Note: every value here is a machine-learned estimate of the named method's result; none was calculated or measured. Some random noise has been added.

This section concerns an extra Ni atom between lattice sites added to the Zn4V cluster in Ge (remark: all defects neutral), whose interstitial trapping energy in ML-predicted HSE06 is 1.2 eV.
For the Al interstitial adjacent to interstitial Ru in GaN, we find the ML-predicted HSE06 neutral-pair binding energy to be about 1.0 eV.
As for an extra Au atom between lattice sites at an interface site in the PdSn (relaxed from COD 9008938)/Si(111) stack (remark: an idealized interface), the segregation energy (negative when the best interface site is more stable than a site inside the semiconductor) with ML-predicted r2SCAN comes out at -2.8 eV.
[ML-predicted r2SCAN] The relaxed film-substrate work of separation for the Sn(100)-on-β-gallia-type Al2O3(100) interface carrying 8.2 Ti atoms per square nanometre (remark: not checked against measurements) is 0.3 J/m2.
If ML-predicted HSE06 is used for silicon containing substitutional H on the Si site and a substitutional Ni atom as nearest neighbours (remark: all defects neutral), the resulting binding energy is 1.9 eV.
We consider TiN(001) on fluorite-type ThO2(110) with 1/3 ML of S where the two meet (remark: this method failed a lab check: a work of adhesion's change between two substrates), for which the ML-predicted r2SCAN+rVV10 work of separation (relaxed separated slabs minus the joined interface, per unit area, with the impurity on its preferred side) is 0.5 J/m2.
Here the energy of segregation (dopant at the optimal interface site minus dopant in the semiconductor) for P occupying one Ge site at the amorphous Al2Si2O7/Ge(001) interface (remark: an idealized interface; a learned potential made the glass) is given by ML-predicted r2SCAN as about -1.3 eV.
With ML-predicted HSE06, the neutral complex binding energy for a pair of adjacent defects in monoclinic HfO2 comprising Be at a site normally held by Hf and an extra Al atom between lattice sites is about 7.37 eV.
ML-predicted HSE06 incremental binding energy (separate cluster and interstitial minus the combined complex, all neutral) for silicon containing the vanadium interstitial attached to a vacancy with one Be on neighbouring lattice sites: about 3.02 eV.
According to ML-predicted r2SCAN, the interfacial work of separation for the TiAl(101)/CaO(001) (rock salt structure) junction incorporating B at a dose of 1.0e15 cm^-2 (remark: not checked against measurements) equals 0.8 J/m².
ML-predicted HSE06 pair dissociation energy (energy needed to split the neutral pair into isolated neutral defects) for a defect pair in SiGe, ordered as zinc blende (the real alloy is random) with an extra Ta atom between lattice sites next to an interstitial N atom: 1.9 eV.
Question: For a substitutional S atom at the junction of Mo3P and Si(111) (remark: an idealized interface), what is the interfacial dopant segregation energy in ML-predicted r2SCAN? Answer: -2.16 eV.
ML-predicted HSE06 predicts the capture energy (drop in energy on adding one neutral interstitial to the neutral cluster) for a single Ta interstitial bound to a monovacancy with four Sb substituted in its first shell in silicon to be 1.6 eV.
When an extra H atom between lattice sites paired with Co substituting for Ge at nearest-neighbour distance in SiGe, ordered as zinc blende (the real alloy is random) is treated with ML-predicted HSE06, the binding energy (drop in energy from two distant neutral defects to one neutral pair) is 2.2 eV.
Turning to an interface holding 13.5 atoms/nm² of S between Pt(001) and Hf-ended orthorhombic perovskite-type SrHfO3(010) (remark: not checked against measurements), the ML-predicted r2SCAN work of separation amounts to 0.3 J/m².
What does ML-predicted r2SCAN give for the best-site segregation energy (interface minus semiconductor interior) of P occupying one Si site at the buried interface of Zr5Pb3 (relaxed from COD 1522609)-covered Si(001) (remark: an idealized interface)? -1.1 eV.
Next is a defect pair in ZnS (F-43m) with a single C atom replacing Zn next to the vanadium interstitial, where ML-predicted HSE06 puts the binding energy (energy released when two neutral defects form a neutral pair) at 5.5 eV.
For the Cu3Au(111)/Co-ended CoSi(111) (FeSi structure) interface after the addition of H at a coverage of 0.44 ML (remark: this method has passed no lab check, and failed one on pairs that react), the interfacial work of separation expected from ML-predicted r2SCAN+rVV10 is about 2.2 J/m².
